# Values estimated by a neural network for known or invented materials

ML-r2SCAN+rVV10 predicts that the Cd–O antisite pair in cadmium monoxide (space group P63mc) (charge: 0) has an antisite pair formation energy (nearby sites) of 6.9 eV.

ML-HSE06+SOC predicts that the In0.4375Ga0.5625As0.8125P0.1875/InxAl1−xP (x = 0.5) heterojunction, (001) orientation, at the in-plane lattice constant of GaAs (remark: this method failed a lab check) has a VBM of In0.4375Ga0.5625As0.8125P0.1875 relative to In0.5Al0.5P of 0.8 eV.

ML-DFT-r2SCAN gives a dilute Sr dopant in metallic silver (space group Fm-3m) a solution enthalpy referenced to the pure solute element of 0.2 eV.

ML-r2SCAN+rVV10 gives K(110) on BaSO4(001) (baryte structure) (remark: this method failed a lab check) an ideal work of separation (W_sep) of 0.2 J/m2.

ML-DFT-r2SCAN gives the Y-Zr-Ti compound YZr2Ti13 (space group Amm2) an intraband plasma frequency of 2.0 eV.

ML-DFT-r2SCAN gives BaCo on amorphous ZrO2 (remark: a learned potential made the glass) an ideal work of separation with unrelaxed surfaces of 2.5 J/m2.

ML-r2SCAN+rVV10 gives amorphous Ta59Te41 oxide (remark: a learned potential made the glass) a mass density of 6.7 g cm⁻³.

ML-DFT-HSE06 gives thallium indium bromide (TlIn2Br3) (space group I4/mmm) a predicted electronic band gap of 1.8 eV.

ML-DFT-r2SCAN predicts that CsTa35Nb20Sb10 (space group P4/m) has a predicted electronic band gap of 0.0 eV.

ML-DFT-r2SCAN predicts that amorphous SiO2/HfO2 with an oxide layer of Al (remark: a learned potential made the glass; this method failed a lab check; the HfO2 is largely crystalline) has a ΔVT of 0.20 V.

ML-r2SCAN and r2SCAN+rVV10 predicts that SnC5OFH5Cl2 (space group C2/c) has a static relative permittivity of 6.3.

ML-DFT-r2SCAN gives the (111) surface plane of strontium tin carbide (SrSnC) (space group Cmce) a workfunction of 3.2 eV.

an ML model of a dielectric-dependent hybrid+SOC gives the PbTiO3/La0.5Bi0.5In0.5Lu0.5O3 heterojunction, (001) orientation, at the in-plane lattice constant of BaSnO3 (remark: this method failed a lab check) a CBM of La0.5Bi0.5In0.5Lu0.5O3 relative to PbTiO3 of 1.6 eV.

ML-r2SCAN with HSE06 band edges predicts that Ti3AlC2 on Si(110) (remark: this method failed a lab check) has an n-type Schottky barrier height of 0.4 eV.

ML-HSE06+SOC gives the Al0.6875Ga0.3125As0.3125P0.6875/ZnxMg1−xS (x = 0.5625) heterojunction, (001) orientation, at the in-plane lattice constant of AlP (remark: this method failed a lab check) a CBM of Zn0.5625Mg0.4375S relative to Al0.6875Ga0.3125As0.3125P0.6875 of 0.3 eV.

ML-DFT-r2SCAN predicts that the Sr3Cu–a-ZrO2 interface (remark: a learned potential made the glass) has an ideal work of separation with unrelaxed surfaces of 2.9 J/m2.